Neural-network predictions (not calculations):

Within ML-r²SCAN, Rh2ZrFe (No. 139) (remark: probably metallic, and in good metals electrons carry most of the heat) is found to have a κ_min of 0.9 W/m·K.

Within ML-r²SCAN, Al10InCuRu8 (No. 59) (remark: probably metallic, and in good metals electrons carry most of the heat) is found to have a κ_min of 1.4 W/m·K.

La3Pd2Cu (No. 11) was studied in ML-r²SCAN (remark: probably metallic, and in good metals electrons carry most of the heat), where its κ_min equals 0.39 W/m·K.

Mg2In8Al (No. 123) was studied in ML-r²SCAN (remark: probably metallic, and in good metals electrons carry most of the heat), where its κ_min equals 0.34 W/m·K.

Within ML-r²SCAN, Eu3La2Si2N6 (No. 2) (remark: probably metallic, and in good metals electrons carry most of the heat) is found to have a κ_min of 0.9 W/m·K.

Within ML-r²SCAN, Ti2NiAg (P4mm) (remark: probably metallic, and in good metals electrons carry most of the heat) is found to have a κ_min of 1.0 W/m·K.

Within ML-r²SCAN, V6Ni7Al16 (No. 11) (remark: probably metallic, and in good metals electrons carry most of the heat) is found to have a κ_min of 1.6 W/m·K.

Within ML-r²SCAN, Sr4PtZn3 (No. 25) (remark: probably metallic, and in good metals electrons carry most of the heat) is found to have a κ_min of 0.36 W/m·K.

Within ML-r²SCAN, Ge4Ir4O5 (No. 2) (remark: probably metallic, and in good metals electrons carry most of the heat) is found to have a κ_min of 0.80 W/m·K.

Within ML-r²SCAN, dysprosium oxysulfide (No. 164) is found to have a κ_min of 1.0 W/m·K.

Within ML-r²SCAN, Sr3Ni3Ag3Os2Ru (I4/mmm) (remark: probably metallic, and in good metals electrons carry most of the heat) is found to have a κ_min of 0.59 W/m·K.

Al8Zn8Si2Pd3Ru10 (No. 160) was studied in ML-r²SCAN (remark: probably metallic, and in good metals electrons carry most of the heat), where its κ_min equals 1.2 W/m·K.

La3ZrZn21Ir7 (P312) was studied in ML-r²SCAN (remark: probably metallic, and in good metals electrons carry most of the heat), where its κ_min equals 0.71 W/m·K.

Within ML-r²SCAN, CaBi2SnO6 (No. 38) is found to have a κ_min of 0.83 W/m·K.

Within ML-r²SCAN, PdP2O7 (No. 123) is found to have a κ_min of 1.5 W/m·K.

Within ML-r²SCAN, LaZrSi3 (No. 229) (remark: probably metallic, and in good metals electrons carry most of the heat) is found to have a κ_min of 1.0 W/m·K.